| Crystal | Space group | System | Method | Defect formation energy [eV] |
|---|---|---|---|---|
| BaGe2Ga2 | P21/c | neutral Ba vacancy, Ba-rich | ML-r2SCAN meta-GGA | 3.60 |
| Cr₄O₁₁Sr₄ | Pm, #6 | neutral O monovacancy, O-rich | ML-r2SCAN meta-GGA | 3.20 |